Crystal  Symmetry  Functional  Estimated band gap [eV]
H₄InKS₄  I4̄  ML-r2SCAN+rVV10  3.45